Surrogate-model predictions for real and hypothetical materials (not calculations).

ML-r2SCAN run on Fe2MnLa (F-43m), (100) surface finished: direction-averaged surface stress (tensile positive) = 0.78 N/m
ML-r2SCAN run on orthorhombic BaAgIn2Sn (Imm2, No. 44) finished: average interband ε₂ between 800 and 2500 nm = 26.7
ML-r2SCAN+rVV10 run on monoclinic Y6Ir3TeSe2 (C2/m, No. 12) finished: C_abs/V of a small sphere in water (700–1350 nm) = 9.1 μm²/μm³
ML-r2SCAN run on TiVIn4 (P4/mmm) finished: E_coh = 3.24 eV atom⁻¹